Estimated by a model fitted to DFT

Task: estimate the ML-r2SCAN+rVV10 result for NbB<sub>2</sub>(10-11) [P6/mmm] on top of YGe(010) [Cmcm].
Answer: work of separation W<sub>sep</sub> 2.7 J/m²

Q: What does ML-r2SCAN+rVV10 give for a Pt(001) coating on MoO<sub>2</sub>(−101) (tugarinovite structure) (remark: this method has passed no lab check, and failed one on pairs that react)?
A: The work of separation W<sub>sep</sub> is 1.7 J/m².

Q: What does ML-r2SCAN+rVV10 give for LiZn(111) [Fd-3m] on top of Cu<sub>2</sub>SnTe<sub>3</sub>(121) [Imm2]?
A: The work of separation W<sub>sep</sub> is 1.4 J/m².

Task: estimate the ML-r2SCAN+rVV10 result for ScRh<sub>3</sub>(111) [Pm-3m] on top of LaMg<sub>3</sub>(111) [Fm-3m].
Answer: work of separation W<sub>sep</sub> 3.4 J/m²

Task: estimate the ML-r2SCAN+rVV10 result for In(101) [I4/mmm] on top of TiGe<sub>2</sub>(001) [Fddd].
Answer: work of separation W<sub>sep</sub> 1.4 J/m²

Task: estimate the ML-r2SCAN+rVV10 result for AuSn(10-10) [P6<sub>3</sub>/mmc] on top of BiO<sub>2</sub>(100) [C2/c] (remark: this method failed a lab check: work of separation).
Answer: work of separation W<sub>sep</sub> 1.8 J/m²

Q: What does ML-r2SCAN+rVV10 give for a Cd(0001) coating on Sr<sub>2</sub>TiO<sub>4</sub>(001) (K2NiF4 structure) (remark: this method failed a lab check: a work of adhesion's change between two substrates)?
A: The work of separation W<sub>sep</sub> is 0.6 J/m².

Q: What does ML-r2SCAN+rVV10 give for ZrNi<sub>3</sub>(10-10) [P6<sub>3</sub>/mmc] on top of V(100) [Im-3m]?
A: The work of separation W<sub>sep</sub> is 4.6 J/m².

Q: What does ML-r2SCAN+rVV10 give for TiRe(100) [Pm-3m] on top of Cr<sub>3</sub>Si(110) [Pm-3n]?
A: The work of separation W<sub>sep</sub> is 6.2 J/m².

Task: estimate the ML-r2SCAN+rVV10 result for KTbS<sub>2</sub>(10-11) [R-3m] on top of Bi<sub>2</sub>Se<sub>3</sub>(0001) [R-3m].
Answer: work of separation W<sub>sep</sub> 0.2 J/m²

Task: estimate the ML-r2SCAN+rVV10 result for Ir(111) [Fm-3m] on top of SrMoO<sub>4</sub>(101) [I4<sub>1</sub>/a] (remark: this method failed a lab check: work of separation).
Answer: work of separation W<sub>sep</sub> 0.7 J/m²

Q: What does ML-r2SCAN+rVV10 give for a RuAl(110) coating on BaO-terminated BaTiO<sub>3</sub>(001) (cubic perovskite structure) (remark: this method failed a lab check: a work of adhesion's change between two substrates)?
A: The work of separation W<sub>sep</sub> is 0.8 J/m².

Task: estimate the ML-r2SCAN+rVV10 result for Mo(100) [Im-3m] on top of Co(10-11) [P6<sub>3</sub>/mmc].
Answer: work of separation W<sub>sep</sub> 4.6 J/m²

Q: What does ML-r2SCAN+rVV10 give for CaS(100) [Fm-3m] on top of Pb<sub>2</sub>OClF(010) [Cmme]?
A: The work of separation W<sub>sep</sub> is 0.4 J/m².

Task: estimate the ML-r2SCAN+rVV10 result for LuIr<sub>2</sub>(110) [Fd-3m] on top of Ti<sub>3</sub>SiC<sub>2</sub>(0001) [P6<sub>3</sub>/mmc].
Answer: work of separation W<sub>sep</sub> 5.5 J/m²

Task: estimate the ML-r2SCAN+rVV10 result for NdB<sub>3</sub>O<sub>6</sub>(10-1) [C2/c] on top of ZnSe(100) [F-43m].
Answer: work of separation W<sub>sep</sub> 0.4 J/m²